Properties predicted by machine learning for known or invented materials.

We ran ML-r2SCAN+U on Co2LiO4 in Pmmn and found that its magnetic moment is 0.001 Bohr magnetons per atom.

When Sr5Au2 in C2/c is calculated with ML-r²SCAN, the magnetic moment is 0.020 Bohr magnetons per atom.